Machine-learning estimates (not first-principles results)

ML-r²SCAN+rVV10 predicts that a film of Ag(001) on rutile-type OsO₂(101) (remark: this method failed a lab check) has an ideal work of separation of 1.37 J/m².
ML-r²SCAN+rVV10 gives a film of La(111) on caesium chloride-type RuSi(110) (remark: this method failed a lab check) an ideal work of separation of 3.07 J/m².
ML-r²SCAN+rVV10 predicts that Pd(001) on MgTiO3(10−14) (ilmenite structure) (remark: this method failed a lab check) has an ideal work of separation of 1.12 J/m².
ML-r²SCAN+rVV10 gives a film of Os(0001) on Sc-terminated aluminium diboride-type ScB₂(0001) (remark: this method failed a lab check) an ideal work of separation of 4.84 J/m².
ML-r²SCAN+rVV10 gives Mg(0001) on Ni2Si(210) (Co2Si structure) (remark: this method failed a lab check) an ideal work of separation of 2.41 J/m².
ML-r²SCAN+rVV10 predicts that a film of Pd(001) on CrB-type YSi(010) (remark: this method failed a lab check) has an ideal work of separation of 3.90 J/m².
ML-r²SCAN+rVV10 predicts that a film of Cd(0001) on rutile-type MgF₂(101) (remark: this method failed a lab check) has an ideal work of separation of 0.35 J/m².
ML-r²SCAN+rVV10 predicts that Be(0001) on Sr-ended SrZrO3(101) (orthorhombic perovskite structure) (remark: this method failed a lab check) has an ideal work of separation of 1.18 J/m².
ML-r²SCAN+rVV10 predicts that a film of Co(0001) on rhombohedral trifluoride-type AlF₃(10−10) (remark: this method failed a lab check) has an ideal work of separation of 0.26 J/m².
ML-r²SCAN+rVV10 gives CuPd(110) on OsB2(110) (ruthenium diboride structure) (remark: this method failed a lab check) an ideal work of separation of 3.73 J/m².
ML-r²SCAN+rVV10 predicts that a film of NiAl(110) on rutile-type OsO₂(110) (remark: this method failed a lab check) has an ideal work of separation of 2.54 J/m².
ML-r²SCAN+rVV10 predicts that Na(110) on ZrSiO4(101) (zircon structure) (remark: this method failed a lab check) has an ideal work of separation of 1.05 J/m².
ML-r²SCAN+rVV10 gives Na(110) on TaN-ended Ta2N(−12−11) (ε-Fe2N structure) (remark: this method failed a lab check) an ideal work of separation of 1.19 J/m².
ML-r²SCAN+rVV10 predicts that a film of Ag(001) on lithiophosphate-type Li₃PO₄(010) (remark: this method failed a lab check) has an ideal work of separation of 0.50 J/m².
ML-r²SCAN+rVV10 gives a film of RuAl(110) on wurtzite-type ZnO(10−10) (remark: this method failed a lab check) an ideal work of separation of 1.92 J/m².
ML-r²SCAN+rVV10 predicts that a film of Nb(110) on Al-terminated 211 MAX-type Ta₂AlC(0001) (remark: this method failed a lab check) has an ideal work of separation of 4.14 J/m².
ML-r²SCAN+rVV10 predicts that a film of Pd(111) on rutile-type SnO₂(101) (remark: this method failed a lab check) has an ideal work of separation of 1.81 J/m².
ML-r²SCAN+rVV10 gives a film of Ag(111) on Ca-terminated orthorhombic perovskite-type CaZrO₃(010) (remark: this method failed a lab check) an ideal work of separation of 0.78 J/m².
ML-r²SCAN+rVV10 predicts that a film of RuAl(110) on α-MoB-type MoB(112) (remark: this method failed a lab check) has an ideal work of separation of 4.39 J/m².
ML-r²SCAN+rVV10 gives Zr(0001) on MgTiO3(0001) (ilmenite structure) (remark: this method failed a lab check) an ideal work of separation of 2.41 J/m².
ML-r²SCAN+rVV10 predicts that a film of Ta(110) on α-MoB-type MoB(110) (remark: this method failed a lab check) has an ideal work of separation of 4.86 J/m².
ML-r²SCAN+rVV10 predicts that a film of Au(111) on fluorite-type NiSi₂(110) (remark: this method failed a lab check) has an ideal work of separation of 2.27 J/m².
ML-r²SCAN+rVV10 predicts that Cr(110) on Mg2SiO4(100) (olivine structure) (remark: this method failed a lab check) has an ideal work of separation of 1.17 J/m².
ML-r²SCAN+rVV10 predicts that a film of Ga(010) on rock salt-type TaC(001) (remark: this method failed a lab check) has an ideal work of separation of 1.60 J/m².